Learned estimates of DFT results

Task: estimate the ML-r2SCAN+rVV10 result for a bilayer of Pt2AlS3 (remark: this method failed a lab check).
Answer: work of adhesion 0.455 J m⁻²

Task: estimate the ML-r2SCAN result for the Re3B/InGaAs2(110) metal-semiconductor junction.
Answer: interface energy per unit area 1.79 J m⁻²

Q: What does ML-HSE06 on a learned potential's paths give for migration of the Ge vacancy in trigonal GeSb4Se7 (P-3m1) (ion charge: 2, path: the easiest)?
A: The diffusion energy barrier is 1.33 eV.

Q: What does ML-DD-r2SCANH with spin-orbit coupling give for monoclinic YCuP2S6 (P2_1)?
A: The predicted band gap is 3.39 eV.

Task: estimate the ML-r2SCAN result for the (10-1) surface of Hf2Ti4SnN2 (Pm).
Answer: E_ads(H) from r2SCAN -1.26 eV

Task: estimate the ML-r2SCAN result for Hg2Ga2S5 (C2).
Answer: predicted band gap 1.53 eV

Q: What does ML-HSE06 give for N substituting for S in monoclinic LuYS2(S2) (Cm) (remark: further charges may be stable)?
A: The (1-/0) defect level above the top of the valence band is 1.09 eV.

Task: estimate the ML-PBEsol result for rhombohedral Ca5Mg5InGe2Ru (R3).
Answer: predicted band gap 0.00 eV